Learned estimates of DFT results for known or invented materials (not first-principles results).

Calculations on the (0001) surface plane of ClGeSi (P6_3/mmc) with ML-r2SCAN+rVV10 yield an ionization potential of 5.6 eV.
Calculations on the (103) surface plane of La6O8Se3Sn (Imm2) with ML-r²SCAN yield an ionization potential of 4.5 eV.
Calculations on the (102) surface plane of Be3MgSe4 (I-42m) with ML-r2SCAN+rVV10 yield an ionization potential of 6.3 eV.
Calculations on the (0001) surface plane of F6HfHg3Te2 (P-3m1) with ML-r2SCAN+rVV10 yield an ionization potential of 7.0 eV.
With ML-r2SCAN+U+rVV10, we obtain for the (0001) surface of HgNiO6 (R-3) an ionization potential of 6.9 eV.
With ML-r2SCAN+rVV10, we obtain for the (010) surface plane of CrO6Sb3 (Immm) an ionization potential of 4.8 eV.
With ML-r²SCAN, we obtain for the (010) surface plane of Be2O4Si (Pc) an ionization potential of 7.7 eV.
Calculations on the (-111) surface plane of Al3Li2O8Sb (P-1) with ML-r²SCAN yield an ionization potential of 6.3 eV.
With ML-r2SCAN+D4, we obtain for the (012) surface plane of P2Se3 (P2_1/m) an ionization potential of 5.3 eV.
Calculations on the (102) surface of Na3MnBiO6 (Pmmn) with ML-r²SCAN yield an ionization potential of 4.3 eV.
Calculations on the (010) surface plane of ordered BeBr1.5Cl0.5 (Cm) with ML-r2SCAN+rVV10 yield an ionization potential of 7.5 eV.
With ML-r²SCAN, we obtain for the (410) surface plane of ClF3Sn2 (P2_13) an ionization potential of 6.4 eV.
With ML-r²SCAN, we obtain for the (0001) surface of K3AgZn2F8 (P-3m1) an ionization potential of 5.4 eV.
With ML-r²SCAN, we obtain for the (01-12) surface plane of ordered Ge0.9375Si0.0625S2 (R-3m) an ionization potential of 6.1 eV.
With ML-r²SCAN, we obtain for the (010) surface plane of AgO5SeTa (Pbcm) an ionization potential of 5.8 eV.
With ML-r2SCAN+rVV10, we obtain for the (20-21) surface of RbAgBrF (P-6m2) an ionization potential of 5.1 eV.